Machine-learning estimates, not calculations

Q: What does ML-r²SCAN+rVV10 give for the KLaO2(0001) [R-3m]/Ag3AsS4(010) [Pmn21] interface?
A: The work of separation per unit area is 0.29 J/m².

Q: What does ML-r²SCAN+rVV10 give for the ThGe(100) [Fm-3m]/Nb3Te(100) [Pm-3n] interface?
A: The work of separation per unit area is 2.52 J/m².